| formula | space group | functional | ε′(633 nm) |
|---|---|---|---|
| tetragonal BaCaCu2Ge4Pt2 | P4/nmm | ML-r2SCAN | -6 |